Neural-network predictions for real and hypothetical materials

a-SiO2/a-HfO2 heterostructure with a ternary oxide interlayer of 75 cation% Ca and 25 cation% Zr / ML-r²SCAN (remark: a learned potential made the glass; this method failed a lab check; the HfO2 is largely crystalline) / ΔVT: -0.691 V
a-SiO2/a-HfO2 heterostructure with a ternary oxide interlayer of 75 cation% Ho and 25 cation% Tl / ML-r²SCAN (remark: a learned potential made the glass; this method failed a lab check; the HfO2 is largely crystalline) / ΔVT: -0.557 V
amorphous SiO2/HfO2 with an oxide layer of 75% Tb and 25% Eu / ML-r²SCAN (remark: a learned potential made the glass; this method failed a lab check; the HfO2 is largely crystalline) / ΔVT: -0.424 V
a-SiO2/a-HfO2 heterostructure with a ternary oxide interlayer of 75 cation% Sr and 25 cation% Sc / ML-r²SCAN (remark: a learned potential made the glass; this method failed a lab check; the HfO2 is largely crystalline) / ΔVT: -0.958 V
amorphous SiO2/HfO2 with an oxide layer of 75% Al and 25% Mo / ML-r²SCAN (remark: a learned potential made the glass; this method failed a lab check; the HfO2 is largely crystalline) / ΔVT: 0.130 V
a-SiO2/a-HfO2 (oxide layer: 50% Ag + 50% In, 3.6×10¹⁴ cations/cm²) / ML-r²SCAN (remark: a learned potential made the glass; this method failed a lab check; the HfO2 is largely crystalline) / ΔVT: -0.675 V
a-SiO2/a-HfO2 heterostructure with a ternary oxide interlayer of 75 cation% Ta and 25 cation% Sm / ML-r²SCAN (remark: a learned potential made the glass; this method failed a lab check; the HfO2 is largely crystalline) / ΔVT: -0.194 V
amorphous SiO2/HfO2 with an oxide layer of 75% Zr and 25% Ge / ML-r²SCAN (remark: a learned potential made the glass; this method failed a lab check; the HfO2 is largely crystalline) / ΔVT: -0.095 V